Machine-learned estimates follow: all values approximate what the named method would give, and none is a calculation or measurement. Some random noise has been added.

With exchange and correlation described by ML-DFT-HSE06, the binding energy (positive if they attract) (between neutral defects) for a complex of N at an interstitial site and a substitutional Br impurity at the As site in AlAs is about 2.2 eV.
With ML-DFT-HSE06, the binding energy (neutral defects, positive means attraction) for Br_Se–Bᵢ in zinc-blende ZnSe (F4̄3m) is about 0.99 eV.
The pair binding energy (neutral defects, positive = bound) obtained with ML-DFT-HSE06 for the Co<sub>i</sub>–Pd<sub>i</sub> pair in indium monophosphide is 1.0 eV.
At the ML-DFT-HSE06 level, the binding energy of the complex (energy cost of separating the pair) for neutral pair from neutral constituents for a nearest-neighbor Au(Ti)–Sb(O) pair in tetragonal SrTiO3 is 4.44 eV.
